Rough figures, taken from calculations and perturbed at random

formula  symmetry  case  method  remark  result
monoclinic HfO2  -  Nb occupying one Hf site immediately neighbouring the N-on-O substitution  approximate HSE06  N_O–Nb_Hf(+6) may not be converged; the host may rearrange around N_O(+6); N_O(+6) may not be converged  pair binding energy for a Fermi level at the host's own trapped hole's level -0.99 eV
wurtzite GaN  P63mc  first-neighbour pair formed by the O_N substitutional defect and a single N vacancy  approximate HSE06  -  pair binding energy (O_N(+1) + v_N(+1) → O_N–v_N(+2)) -0.19 eV